Q: What does an ML model of the study of a defect (r2SCAN, against HSE06's band edges) give for interstitial hydrogen in In<sub>4</sub>GeS<sub>4</sub> (space group Pa-3, no. 205) (remark: further charges may be stable)?
A: The defect's formation energy in mid-gap, under the growth that favours it is 0.8 eV.

Task: estimate the ML-r2SCAN with HSE06 band edges result for a vacancy on the tellurium sublattice in zinc indium aluminum telluride ZnInAlTe<sub>4</sub> (space group P2/m, no. 10) (in the growth that favours it most) (remark: further charges may be stable).
Answer: formation energy with Fermi level in mid gap 1.6 eV

Task: estimate the ML-r2SCAN+rVV10 with HSE06 band edges result for a niobium-for-molybdenum substitution in molybdenum ditelluride (space group R3m, no. 160) (in the growth that favours it most) (remark: further charges may be stable).
Answer: formation energy with Fermi level in mid gap -0.2 eV

Q: What does an ML model of the study of a defect (r2SCAN, against HSE06's band edges, with one trapped carrier's self-interaction removed) give for interstitial hydrogen in YAP (yttrium orthoaluminate) (remark: further charges may be stable)?
A: The defect's formation energy in mid-gap, under the growth that favours it is 2.4 eV.